Estimates from a network trained on simulations for known or invented materials (not calculations)

Hf2Pr2Ge3 in P21/c, monoclinic, neutral Ge-site vacancy, Ge-rich; ML-r²SCAN; formation enthalpy 3.19 eV
PuYK2Se4 in P2/m, monoclinic, neutral Se-site vacancy, Se-rich; ML-r2SCAN+rVV10; formation enthalpy 4.56 eV
IrTi2O6 in Pbcn, orthorhombic, neutral O-site vacancy, O-rich; ML-r²SCAN; formation enthalpy 3.36 eV
Li7InBi3P21 in P1, neutral P vacancy, P-rich; ML-r2SCAN+rVV10; formation enthalpy 0.98 eV
Zn3Zr3N in Fd-3m, cubic, neutral Zr-site vacancy, Zr-rich; ML-r²SCAN; formation enthalpy 3.11 eV
Sb3Te2Se2 in C2/m, monoclinic, neutral Sb-site vacancy, Sb-rich; ML-r2SCAN+rVV10; formation enthalpy -0.78 eV
SrZn2Si2O7 in Cmcm, neutral O vacancy, O-rich; ML-r²SCAN; formation enthalpy 5.02 eV
BaGeTeO6 in P312, trigonal, neutral O-site vacancy, O-rich; ML-r2SCAN+rVV10; formation enthalpy 3.10 eV